Rough figures, taken from calculations and perturbed at random

monoclinic ZrO2, native O interstitial complexed with a native O interstitial (O_i–O_i)
functional: approximate HSE06
remark: O_i–O_i(0) is lower with its parts further apart
binding energy (positive if they attract) (O_i(0) + O_i(0) → O_i–O_i(0)): -0.44 eV

4H-SiC, substitutional O impurity at the C site complexed with an interstitial N atom (O_C–N_i)
functional: approximate HSE06
remark: O_C–N_i(+1) can rearrange into a lower defect; O_C–N_i(0) can rearrange into a lower defect; O_C–N_i can rearrange into a lower defect
transition level above valence band (+1/0): 2.31 eV